README: all listed values are machine-learned estimates of what the stated method would give and should not be cited as calculations or measurements. Some random noise has been added.

Q: What is the surrogate r²SCAN segregation energy (dopant energy at the best interface site minus that inside the semiconductor) for Al at an interstitial site at the Si(001) face beneath a layer of RhSb (remark: an idealized interface)? A: -2.9 eV.
For a system consisting of a layer of Ni(111) on a substrate of matlockite-type LaOBr(001) with a sheet density of 5.8e14 O atoms per cm² sandwiched between them (remark: this method failed a lab check: a work of adhesion's change between two substrates), the surrogate r²SCAN+rVV10 work of separation is 0.5 J/m2.
The overall cluster binding energy (all species neutral, positive when more stable than the fully separated parts) for the dopant-decorated vacancy Sn2CV in germanium, according to surrogate HSE, is 1.30 eV.
In surrogate r²SCAN, the relaxed separation work (lower of the values for leaving the impurity on the film or on the substrate) associated with Ni(001) on X2 oxyorthosilicate-type Y2SiO5(001) with P at 6.2 atoms per nm² trapped beneath the film (remark: not checked against measurements) is 0.56 J/m2.
The binding energy for neutral pair from neutral constituents (positive means attraction) for Cl on O's site next to Na on Al's site in α-Al2O3 (R-3c), according to surrogate HSE, is 7.4 eV.
The surrogate HSE result for the binding energy of the complex (neutral pair from neutral constituents, energy released on pairing) of the complex formed by a niobium interstitial and a ruthenium atom occupying an indium lattice site in zinc-blende indium phosphide (F-43m) is 1.6 eV.
Surrogate HSE predicts the pairing energy for neutral defects (energy cost of separating the pair) for As on Ge's site next to interstitial Mn in diamond-cubic Ge (Fd-3m) to be about 0.9 eV.
Note on the Nb2Se3 (relaxed from COD 2107255)/Si(110) heterointerface hosting H at an interstitial site (remark: an idealized interface): interfacial segregation energy (energy at the preferred interface site, taking the semiconductor interior as zero) with surrogate r²SCAN is -1.2 eV.
This section concerns interstitial Au added to a vacancy whose nearest neighbours include two Al in α-Ge, whose attachment energy (one extra neutral interstitial joining a neutral cluster, positive if bound) in surrogate HSE is about 4.35 eV.
Surrogate HSE puts the binding energy E_b (neutral pair from neutral constituents, positive = bound) for a pair made of Cu at an interstitial site and Br at the Ge position in zinc-blende Si0.5Ge0.5 (an ordered alloy) at about 1.8 eV.
Using surrogate r²SCAN+rVV10, we find that the work of separation (relaxed separated slabs minus the joined interface, per unit area, with the impurity on its preferred side) for Al3Sc(111) deposited over 6.0e14 atoms/cm² of Cl on rock salt-type ZrC(001) (remark: this method has passed no lab check, and failed one on pairs that react) is 0.5 J/m2.
Q: What is the surrogate r²SCAN interface segregation energy (referenced to the dopant inside the semiconductor, negative if the best interface site attracts it) for the O_i defect placed at the La-on-Si(111) interface (remark: an idealized interface)? A: -1.87 eV.
Going by surrogate r²SCAN, the interface segregation energy (referenced to the dopant inside the semiconductor, negative if the best interface site attracts it) for As occupying one Si site placed at the Ho2Si2O7-on-Si(001) interface (remark: an idealized interface; a learned potential made the glass) should be -0.4 eV.
The surrogate HSE number for the binding energy of the complex (neutral defects, energy released on pairing) of the sodium–cadmium complex (Na<sub>i</sub>–Cd<sub>In</sub>) in bixbyite In<sub>2</sub>O<sub>3</sub> (#206) is about 2.7 eV.
